Estimates for ideal, clean interfaces

TbN(100) grown on SnSe(111) [Cmcm] by ML-predicted r2SCAN+rVV10 → ideal work of separation 0.82 J/m2
V2GaC(0001) grown on Mo3Ge(100) by ML-predicted r2SCAN+rVV10 → ideal work of separation 4.94 J/m2
P4/mcc NbTe4(110) on R-3m Ba2PCl(10-14) by ML-predicted r2SCAN+rVV10 (remark: this method failed a lab check: work of separation) → ideal work of separation 0.63 J/m2
TiSi2(010) [Cmcm] grown on Cu3TaSe4(100) by ML-predicted r2SCAN+rVV10 (remark: this method failed a lab check: work of separation) → ideal work of separation 1.41 J/m2
Pnma MgB4(100) on Fm-3m PbSe(111) by ML-predicted r2SCAN+rVV10 → ideal work of separation 0.83 J/m2
In4Se3(010) grown on GaAs(100) by ML-predicted r2SCAN+rVV10 → ideal work of separation 0.5 J/m2
Bi3Se4(0001) grown on NbAs2(20-1) by ML-predicted r2SCAN+rVV10 → ideal work of separation 0.74 J/m2
PaIr3(110) grown on SnO2(100) by ML-predicted r2SCAN+rVV10 (remark: this method failed a lab check: work of separation) → ideal work of separation 3.04 J/m2
Fd-3m HfW2(110) on Cc Cu2SiS3(010) by ML-predicted r2SCAN+rVV10 (remark: this method failed a lab check: work of separation) → ideal work of separation 3.48 J/m2
NiB(111) grown on Mo(100) by ML-predicted r2SCAN+rVV10 → ideal work of separation 4.54 J/m2
TmIn3(100) grown on Au(100) by ML-predicted r2SCAN+rVV10 → ideal work of separation 2.62 J/m2
CoSn2(100) grown on Ni3C(01-12) by ML-predicted r2SCAN+rVV10 → ideal work of separation 3.08 J/m2
ScS(100) grown on Co3O4(100) by ML-predicted r2SCAN+rVV10 (remark: this method failed a lab check: work of separation) → ideal work of separation 3.81 J/m2
Cu3Au(111) on La2SiO5(−101) (X1 oxyorthosilicate structure) by ML-predicted r2SCAN+rVV10 (remark: this method failed a lab check: a work of adhesion's change between two substrates) → ideal work of separation 0.95 J/m2
Cu(111) on B-ended MgB2(0001) (aluminium diboride structure) by ML-predicted r2SCAN+rVV10 (remark: this method has passed no lab check, and failed one on pairs that react) → ideal work of separation 4.03 J/m2
Pm-3m LaB6(111) on P21/m HfTe3(001) by ML-predicted r2SCAN+rVV10 → ideal work of separation 0.66 J/m2
Pt(111) grown on Cs2PtC2(11-20) by ML-predicted r2SCAN+rVV10 (remark: this method failed a lab check: work of separation) → ideal work of separation 1.46 J/m2
Cmcm YSi(001) on Cmcm AgCuS(100) by ML-predicted r2SCAN+rVV10 (remark: this method failed a lab check: work of separation) → ideal work of separation 2.02 J/m2
MoP(10-10) grown on ScPtSb(110) by ML-predicted r2SCAN+rVV10 (remark: this method failed a lab check: work of separation) → ideal work of separation 1.93 J/m2
NdMg2(111) grown on YH2(111) by ML-predicted r2SCAN+rVV10 → ideal work of separation 1.45 J/m2
NdZn(100) grown on β-W(110) by ML-predicted r2SCAN+rVV10 → ideal work of separation 3.73 J/m2
Cu6Sn5(100) grown on Ba3V2O8(01-12) by ML-predicted r2SCAN+rVV10 (remark: this method failed a lab check: work of separation) → ideal work of separation 0.62 J/m2
TaB(010) grown on Bi2Te2Se(0001) by ML-predicted r2SCAN+rVV10 (remark: this method failed a lab check: work of separation) → ideal work of separation 2.09 J/m2
Ni3Sn4(001) grown on BaNb4O6(100) by ML-predicted r2SCAN+rVV10 → ideal work of separation 2.01 J/m2